ML estimates for known or invented materials:

Ba7V15Mo3Ru14 [I-4], (110) surface by ML-r2SCAN meta-GGA → work function Φ 2.38 eV
C18H12Br4I2N2 [P-421m] by ML-r²SCAN+rVV10 → hole mass 5.5 m_e
C8H14FeN4O6 [P21] by ML-r²SCAN+rVV10 → hole mass 23.2 m_e
Al2CuO4Pd [R-3m] by ML-r2SCAN meta-GGA → bulk modulus K 199 GPa